ML-r2SCAN meta-GGA predicts that the C16H16N2O4Zn(11-1) surface in P2/c has a r2SCAN-calculated adsorption energy E_ads for H2O of -0.70 eV.
ML-r²SCAN+rVV10 predicts that C12H18Ta4O6 in P2_1/c has a formation energy per atom of -0.64 eV atom⁻¹.
ML-DD-RSH-CAM gives Te on F's site in ZnTiF6 in Fm-3m (remark: further charges may be stable) a charge-state transition level (0/+) referenced to the VBM of 5.90 eV.
ML-r²SCAN+rVV10 predicts that ordered CoSe0.5S1.5 in P-3m1 has a rigidity modulus of 31.8 GPa.
ML-r²SCAN+U predicts that a neutral O vacancy in Gd8Ti4O19 in P-1 (O-rich) has an energy of formation of 6.27 eV.
ML-r2SCAN meta-GGA gives a neutral v_Pd center in Pd2La in Pnma (Pd-rich) an energy of formation of 1.20 eV.
an ML model of a learned potential predicts that amorphous 43.4Al2O3·33.6Y2O3·23SiO2 has a density of 3.81 g/cm3.
ML-r²SCAN+rVV10 predicts that the 1T-TaSe2/PtTe2 monolayer contact has a rigid work of separation of 0.31 J/m2.
ML-r2SCAN meta-GGA predicts that ZrTiS in P3m1 has a predicted band-gap energy of 0.00 eV.
ML-r²SCANh predicts that ZnWO4 in C2 has an optical permittivity ε_opt of 4.31.
ML-r2SCAN meta-GGA gives HfRh3 on Si(110) an interfacial energy of -1.09 J/m2.
ML-r2SCAN meta-GGA predicts that amorphous Zn25Te14Se61 (remark: a learned potential made the glass) has a zero-frequency dielectric constant of 14.8.
ML-r²SCAN+rVV10 predicts that amorphous B27N73 (mass density 2.504 g cm⁻³) (remark: a learned potential made the glass) has an elastic modulus (E) of 264 GPa.
ML-r²SCAN with HSE06's shift predicts that amorphous Ge21Sb17Te37Se25 (remark: a learned potential made the glass; this method failed a lab check) has a predicted Tauc gap energy ET of 0.85 eV.
ML-r²SCAN+rVV10 gives the BeCrP2O7(011) surface in P2_1 a valence band maximum below the vacuum level of 5.13 eV.
ML-HSE06 + spin-orbit coupling predicts that the In0.0625Al0.6875Ga0.25As/AlGaAs (Al fraction 0.5) interface, pseudomorphic on GaAs(001) (remark: this method failed a lab check) has a valence-band offset (In0.0625Al0.6875Ga0.25As minus Al0.5Ga0.5As) of -0.07 eV.